Note: every value here is a machine-learned estimate of the named method's result; none was calculated or measured. Some random noise has been added.

If estimated r2SCAN+rVV10 is used for Ag(001) deposited over a sheet density of 1.2e15 manganese atoms per cm² on ZrO2(001) (tetragonal zirconia type) (remark: this method failed a lab check: a work of adhesion's change between two substrates), the resulting relaxed film-substrate work of separation is about 2.7 J/m^2.
For the relaxed interfacial work of separation of rock salt-structured MgO(110) coated with Pt(111), with fluorine at 12.6 atoms per nm² at the boundary (remark: this method failed a lab check: a work of adhesion's change between two substrates), estimated r2SCAN+rVV10 yields 1.9 J/m^2.
At the estimated r2SCAN+rVV10 level, the relaxed separation work (lower of the values for leaving the impurity on the film or on the substrate) for a film of K(110) on rock salt-structured TiN(110) with carbon at a dose of 6.2e14 cm^-2 at the interface (remark: this method has passed no lab check, and failed one on pairs that react) is 1.1 J/m^2.
The value we adopt for the estimated r2SCAN+rVV10 relaxed work of adhesion of the Sn(100)/W-terminated tungsten carbide-structured WC(0001) junction incorporating carbon at a dose of 1.4e15 cm^-2 (remark: this method has passed no lab check, and failed one on pairs that react) is about 1.7 J/m^2.
Going by estimated r2SCAN+rVV10, the relaxed interfacial work of separation for the Ta(110)/Fe2P-structured Pd2Si(10-11) boundary decorated with an amount of chlorine equivalent to 0.91 ML (remark: this method has passed no lab check, and failed one on pairs that react) should be 0.8 J/m^2.
The entry for the Nb(110)/niobium monoxide-structured NbO(110) junction incorporating 3.0 atoms/nm² of silicon (remark: this method has passed no lab check, and failed one on pairs that react) records the estimated r2SCAN+rVV10 relaxed interfacial work of separation as 3.6 J/m^2.
We consider Pb(111) deposited over manganese at a coverage of 0.30 ML on X1 oxyorthosilicate-structured La2SiO5(100) (remark: this method failed a lab check: a work of adhesion's change between two substrates), for which the estimated r2SCAN+rVV10 interfacial work of separation is 0.5 J/m^2.
The estimated r²SCAN prediction for the work of separation of the Cu(001)/rock salt-structured TiN(001) interface after the addition of 10.0 atoms of oxygen per square nanometre (remark: not checked against measurements) is about 1.7 J/m^2.
In the case of Cr(110)/SiO2(111) (α-cristobalite type) with 1.9 silicon atoms per square nanometre between film and substrate (remark: this method failed a lab check: a work of adhesion's change between two substrates), the work of separation (relaxed, with the impurity staying on whichever surface gives the lower energy) from estimated r2SCAN+rVV10 is 1.1 J/m^2.
Estimated r2SCAN+rVV10 impurity-modified work of separation for Ru(0001) on B-type pentoxide-structured Nb2O5(111) with 4.0 phosphorus atoms per square nanometre trapped beneath the film (remark: this method failed a lab check: a work of adhesion's change between two substrates): 0.23 J/m^2.
Using estimated r²SCAN, we find that the work of separation for the Co(0001)/ZrO2(001) (baddeleyite type) stack with 3.7e14 carbon atoms per square centimetre between the layers (remark: not checked against measurements) is about 1.5 J/m^2.
The value we adopt for the estimated r²SCAN relaxed separation energy per unit area of B-terminated aluminium diboride-structured ScB2(11-21) covered first with 2.00 ML of fluorine and then with Sb(0001) (remark: not checked against measurements) is 0.11 J/m^2.
When Bi(0001) deposited over a sheet density of 8.3e14 oxygen atoms per cm² on wurtzite-structured AlN(10-10) (remark: this method failed its lab check) is treated with estimated r2SCAN+rVV10, the work of separation after relaxation is 1.6 J/m^2.
The estimated r²SCAN functional places the work of separation (relaxed separated slabs minus the joined interface, per unit area, with the impurity on its preferred side) for the Ag(001)-on-B-type pentoxide-structured Nb2O5(111) interface carrying an amount of boron equivalent to 1.08 ML (remark: not checked against measurements) at 0.92 J/m^2.
Result for Ir(001) deposited over 7.7 sulfur atoms per square nanometre on rock salt-structured VN(110) (remark: not checked against measurements), estimated r²SCAN level, relaxed work of adhesion: 1.3 J/m^2.
Estimated r²SCAN work of separation (relaxed, with the impurity staying on whichever surface gives the lower energy) for Ag(111) in contact with GeO2(101) (rutile type) across an interface containing carbon at 13.0 atoms per nm² (remark: not checked against measurements): 0.0 J/m^2.
The estimated r2SCAN+rVV10 prediction for the interfacial work of separation (both surfaces relaxed, impurity retained by the one that binds it more strongly) of Si-terminated X1 oxyorthosilicate-structured La2SiO5(010) covered first with zirconium at a coverage of 0.20 ML and then with CuAu(101) (remark: this method failed a lab check: a work of adhesion's change between two substrates) is about 1.7 J/m^2.
